Estimated by a model fitted to DFT

estimated r²SCAN+rVV10 gives Fm-3m Au(110) on I4/mmm In(101) a work of separation of 2.11 J/m^2.

estimated r²SCAN+rVV10 gives a SbI3(10-11)/TlCl(110) junction a work of separation of 0.28 J/m^2.

estimated r²SCAN+rVV10 gives a NbGe2(10-11)/SnO2(100) junction (remark: this method failed a lab check: work of separation) a work of separation of 1.68 J/m^2.

estimated r²SCAN+rVV10 gives a TaTe2(20-1)/ScS(100) junction a work of separation of 0.69 J/m^2.

estimated r²SCAN+rVV10 predicts that a PbSe(110)/Ba4Ta2O9(0001) junction has a work of separation of 0.71 J/m^2.

estimated r²SCAN+rVV10 predicts that a V2B3(010)/NaBiO3(0001) junction (remark: this method failed a lab check: work of separation) has a work of separation of 5.52 J/m^2.

estimated r²SCAN+rVV10 gives a V(110)/BeTe(110) junction (remark: this method failed a lab check: work of separation) a work of separation of 1.94 J/m^2.

estimated r²SCAN+rVV10 predicts that Cmcm ZrGe2(010) on Pnma TiSi(110) has a work of separation of 2.44 J/m^2.

estimated r²SCAN+rVV10 gives a ScSi(010)/CaO2H2(0001) junction (remark: this method failed a lab check: work of separation) a work of separation of 0.77 J/m^2.

estimated r²SCAN+rVV10 gives I41/amd WB(001) on Cmcm NiB(010) a work of separation of 3.4 J/m^2.

estimated r²SCAN+rVV10 gives a Bi(01-15)/CaF2(111) junction (remark: this method failed a lab check: work of separation) a work of separation of 0.18 J/m^2.

estimated r²SCAN+rVV10 predicts that an YH2(110)/rhombohedral Al2O3(01-12) junction (remark: this method failed a lab check: work of separation) has a work of separation of 1.35 J/m^2.

estimated r²SCAN+rVV10 predicts that an InSb(100)/KCl(100) junction has a work of separation of 0.3 J/m^2.

estimated r²SCAN+rVV10 gives a KHgF3(110)/ZnSnO3(11-20) junction a work of separation of 1.43 J/m^2.

estimated r²SCAN+rVV10 gives a TiCoSb(110)/Tl2PtCl6(110) junction a work of separation of 1.58 J/m^2.

estimated r²SCAN+rVV10 predicts that R-3m Bi(01-12) on R3m GeTe(11-20) (remark: this method failed a lab check: work of separation) has a work of separation of 0.46 J/m^2.